Mg4Ta9Al2TlIn2 (I4mm), (110) surface; ML-RPBE; energy of hydrogen adsorption with the revised Perdew–Burke–Ernzerhof (RPBE) functional: -0.8 eV
ordered In0.25Ga0.75As0.5P0.5 (Pna21); ML-r2SCAN meta-GGA; optical dielectric constant calculated with r2SCAN: 11
a-Hf0.61Sr0.39O1.61; ML-r2SCAN meta-GGA (remark: a learned potential made the glass); DC dielectric constant: 16
Pr2SbO2 (I4/mmm), (105) surface plane; ML-r2SCAN meta-GGA; E_surf: 0.9 J m⁻²
P42/m PdS(001) on I-42d AgAlS2(101); ML-r2SCAN+rVV10 (remark: this method failed a lab check); work of interfacial separation: 1.0 J m⁻²
Ga3V2Si3 (P63/mcm), (21-30) surface plane; ML-r2SCAN meta-GGA; E_vac − E_F: 4.4 eV
Nb4Ir3Al (I4/mmm), (116) surface plane; ML-r2SCAN meta-GGA; E_surf: 2.4 J m⁻²
NbIr2 (I41/amd); ML-r2SCAN meta-GGA; estimated band-gap energy: 0.0 eV
a-Ta0.38W0.29Ba0.23Ti0.1O2.25; ML-r2SCAN+rVV10 (remark: a learned potential made the glass); ρ: 6.3 g/cm^3
cubic ZnS (110) covered by monoclinic Bi2Se3O10 (11-1); ML-r2SCAN+rVV10 (remark: this method failed a lab check); work of interfacial separation: 0.4 J m⁻²
Y2Sb (I4/mmm); ML-PBEsol with spin–orbit coupling; ρ(300 K): 57 μΩ cm
CdBi2O (P2/m); ML-r2SCAN+rVV10; estimated band-gap energy: 0.0 eV